These calculated values have been blurred a little, so none is exact

According to approximate HSE06, a P–F defect pair (P_Si–F_C) in 4H-silicon carbide has a binding energy E_b (energy released on pairing) for neutral defects of 2.36 eV.

At the approximate HSE06 level, a vacancy of Mg next to a vacancy of O in MgO in Fm-3m shows a binding energy E_b (energy released on pairing) for (V_Mg–V_O)[−1] formed from V_Mg[−2] + V_O[+1] of 1.53 eV.

According to approximate HSE06, a C–C defect pair (C_Al–C_Al) in alpha-alumina in R-3c (remark: the host may rearrange around C_Al–C_Al(0); C_Al–C_Al(0) may not be converged) has a binding energy E_b (energy released on pairing) for (C_Al–C_Al)[0] formed from C_Al[0] + C_Al[0] of 5.52 eV.

At the approximate HSE06 level, Y on Hf's site next to a vacancy of O in HfO2 in Pca21 shows a binding energy E_b (energy released on pairing) for (Y_Hf–V_O)[0] formed from Y_Hf[−1] + V_O[+1] of 0.35 eV.

According to approximate HSE06, a Zr–C defect pair (Zr_In–C_O) in bixbyite indium oxide in Ia-3 has a binding energy E_b (energy released on pairing) for neutral defects of -0.59 eV.

At the approximate HSE06 level, a Ge–C defect pair (Ge_Ga–C_O) in monoclinic gallium oxide shows a binding energy E_b (energy released on pairing) for E_F at midgap of -0.1 eV.

According to approximate HSE06, a H–Mg defect pair (H_i–Mg_Ga) in ZB gallium arsenide has a binding energy E_b (energy released on pairing) for (Mg_Ga–H_i)[−2] formed from Mg_Ga[−1] + H_i[−1] of -0.04 eV.

At the approximate HSE06 level, a vacancy–F defect pair (V_Sc–F_O) in C-type scandium oxide shows a binding energy E_b (energy released on pairing) for (F_O–V_Sc)[−2] formed from F_O[+1] + V_Sc[−3] of 1.38 eV.

According to approximate HSE06, C on Si's site next to interstitial C in diamond cubic Si in Fd-3m has a binding energy E_b (energy released on pairing) for (C_Si–C_i)[−1] formed from C_Si[0] + C_i[−1] of 1.34 eV.

According to approximate HSE06, a vacancy–vacancy defect pair (V_O–V_O) in wurtzite beryllium oxide in P6_3mc has a binding energy E_b (energy released on pairing) for E_F at midgap of 0.18 eV.

At the approximate HSE06 level, N on O's site next to Sr on La's site in rhombohedral LaAlO3 in R-3c shows a binding energy E_b (energy released on pairing) for (N_O–Sr_La)[+2] formed from N_O[+3] + Sr_La[−1] of 0.53 eV.

According to approximate HSE06, a Sn–P defect pair (Sn_Si–P_Si) in low quartz (silica) has a binding energy E_b (energy released on pairing) for (P_Si–Sn_Si)[0] formed from P_Si[+1] + Sn_Si[−1] of 1.58 eV.